None of the values below was calculated or measured; each is a machine-learned estimate of what the named method would yield. Some random noise has been added.

The ML-estimated HSE number for the pair binding energy for neutral defects (energy cost of separating the pair) of Y replacing Ge adjacent to Ga replacing Si in zincblende SiGe (ordered alloy) is 0.98 eV.
For a system consisting of the Nb_i defect attached to the Sn2V cluster in diamond cubic Si (Fd-3m, #227), the ML-estimated HSE trap binding energy (last interstitial only, all species neutral, positive if trapped) is 2.1 eV.
Turning to a complex of one vacancy and four N on adjoining lattice sites in diamond-cubic germanium with an extra Cu atom between lattice sites attached (remark: all defects neutral), the ML-estimated HSE interstitial-to-cluster binding energy amounts to about 1.2 eV.
We report the ML-estimated HSE overall cluster binding energy (all species neutral, positive when more stable than the fully separated parts) for a vacancy whose nearest neighbours include two Be and one Sb in Ge as about 3.22 eV.
Estimated stepwise interstitial binding energy for a vacancy with three B on neighbouring lattice sites in diamond cubic Si (Fd-3m) after capturing a single Fe interstitial (remark: all defects neutral) (ML-estimated HSE): about 3.1 eV.
ML-estimated HSE predicts the pair binding energy (positive = bound) for neutral pair from neutral constituents for substitutional Se adjacent to Zn in an interstitial position in elemental silicon-I to be 1.1 eV.
